Within ML-DFT-r2SCAN, YPd$_4$Au$_2$ (I4/mmm) is found to have an incompressibility of 147 GPa.

K2FeP2S6 (P21/c) was studied in ML-DFT-HSE06, where its electronic dielectric constant equals 4.13.

amorphous Si60Al23B17 oxide was studied in ML-DFT-r2SCAN (remark: a learned potential made the glass), where its DC dielectric constant equals 4.29.

hexagonal ZnO(10-10) grown on tetragonal Ga$_2$AsP(112) [zincblende (110)] was studied in ML-r2SCAN+rVV10 with HSE06 band edges, where its valence band offset E$_v$(ZnO) − E$_v$(Ga$_2$AsP) equals -1.99 eV.

YWSbO$_6$ (P2/c) was studied in ML-DFT-HSE06 (remark: without LO-TO splitting), where its highest optical phonon frequency at Γ equals 944 cm^-1.

NaBaSnTaO6 (P42) was studied in ML-DFT-HSE06, where its electronic dielectric constant equals 3.98.

Within ML-r2SCAN+U, the (120) PbTiO$_3$ surface (Amm2) (from the bulk band edges) is found to have an E$_{vac}$ − E$_{VBM}$ of 5.77 eV.

Within ML-DFT-r2SCAN, the (01-1) Ir$_2$HfSb surface (P1) is found to have a work function Φ of 4.33 eV.

InP$_3$O$_9$ (Cc) (temperature: 300 K) was studied in ML-DFT-r2SCAN, where its lattice thermal conductivity κ$_{pure}$ of isotopically pure material equals 1.39 W m⁻¹ K⁻¹.

Ga$_2$AsP(110) covered by BaGe$_6$ was studied in ML-r2SCAN with HSE06 band edges (remark: this method failed a lab check), where its electron Schottky barrier equals 1.21 eV.

Within ML-r2SCAN+rVV10, amorphous C57H23Si13N7 at 1.827 g/cm³ (remark: a learned potential made the glass) is found to have a formation energy E$_f$ of 0.16 eV per atom.

TbMgCr$_3$Pd$_3$Au$_2$ (P6/mmm) was studied in ML-DFT-r2SCAN, where its incompressibility equals 117 GPa.

the interface of Sr$_{0.5}$Ca$_{0.5}$TiO$_3$ with AgTaO$_3$, pseudomorphic on YInO$_3$(001) was studied in an ML model of a dielectric-dependent hybrid with spin–orbit coupling (remark: this method failed a lab check), where its conduction band offset E$_c$(AgTaO$_3$) − E$_c$(Sr$_{0.5}$Ca$_{0.5}$TiO$_3$) equals 0.09 eV.

Within ML-DFT-r2SCAN, Na6ZnS4 (P63mc) is found to have a direction-averaged phonon thermal conductivity of the isotopically pure crystal at 300 K from the Boltzmann transport equation with r2SCAN of 1.49 W m⁻¹ K⁻¹.

The (0001) surface of Sc2Ga2Al3 (P3m1) was studied in ML-RPBE, where its E$_{ad}$ of O using RPBE equals -1.37 eV.

Within ML-DFT-r2SCAN, Ca2GaPN4 (I-4) (at 300 K) is found to have a lattice thermal conductivity κ$_{pure}$ of isotopically pure material of 7.0 W m⁻¹ K⁻¹.

Within an ML model of a dielectric-dependent hybrid with spin–orbit coupling, the interface of β-Al$_{0.5}$Ga$_{1.5}$O$_3$ with β-Al$_{0.5}$In$_{0.5}$GaO$_3$, pseudomorphic on β-Ga$_2$O$_3$(−201) (remark: this method failed a lab check) is found to have a conduction band offset E$_c$(β-Al$_{0.5}$In$_{0.5}$GaO$_3$) − E$_c$(β-Al$_{0.5}$Ga$_{1.5}$O$_3$) of -0.24 eV.

Within ML-DFT-r2SCAN, Y4LaSe2S (P2/m) is found to have an incompressibility of 69 GPa.

the (041) LiThCu$_4$ surface (Cmmm) was studied in ML-DFT-r2SCAN, where its E$_{surf}$ equals 1.26 J m⁻².

The (10-11) surface of Sc3Rh4Mg (R-3m) was studied in ML-DFT-r2SCAN, where its E$_{surf}$ equals 2.00 J m⁻².

largely disordered AlHf/a-HfSiO$_4$ was studied in ML-DFT-r2SCAN (remark: a learned potential made the glass; this method failed a lab check), where its effective work function equals 3.88 eV.

Pd2VO5 (Pnnm) was studied in ML-r2SCAN+U, where its estimated VBM–CBM gap equals 0.07 eV.

A dilute As solute in Nb (Im-3m) was studied in ML-DFT-r2SCAN, where its impurity solution energy relative to its pure element equals -1.24 eV.

Within ML-DFT-HSE06, Rb3Ta8Re3N8 (C2) is found to have an estimated VBM–CBM gap of 0.00 eV.

S vacancy in Cu2In2SeS3 (C2) (in the growth that favours it most) was studied in ML-r2SCAN with HSE06 band edges (remark: further charges may be stable), where its midgap formation energy equals 1.10 eV.

Li$_3$VO$_4$ (P6$_3$) was studied in ML-DFT-HSE06, where its electronic dielectric constant equals 2.88.

The (100) surface of SmYbSe3 (Pmmm) was studied in ML-r2SCAN+rVV10, where its work function Φ equals 5.73 eV.

Within ML-r2SCAN, quasi-harmonic to first order, NbSi (P2$_1$3) is found to have a r2SCAN-calculated average linear thermal expansivity at T = 300 K of 6.7 ×10⁻⁶ K⁻¹.

Within ML-r2SCAN+rVV10 with HSE06 band edges, a vacant Se site in SrBiAgSe$_2$S (Cmcm) (remark: further charges may be stable) is found to have a charge-state transition level (+1/0) referenced to the VBM of 0.92 eV.

the interface of YAl$_{0.25}$In$_{0.75}$O$_3$ with AgTa$_{0.25}$Sb$_{0.75}$O$_3$, pseudomorphic on GdScO$_3$(001) was studied in an ML model of a dielectric-dependent hybrid with spin–orbit coupling (remark: this method failed a lab check), where its conduction band offset E$_c$(AgTa$_{0.25}$Sb$_{0.75}$O$_3$) − E$_c$(YAl$_{0.25}$In$_{0.75}$O$_3$) equals -2.71 eV.

Within ML-r2SCAN+rVV10, Li$_3$In$_7$Hg$_6$S$_{18}$ (P2$_1$) is found to have an elastic shear modulus of 15.2 GPa.

Within ML-r2SCAN+U, Ca$_3$MoO$_6$ (R-3c) is found to have a formation energy of -2.90 eV per atom.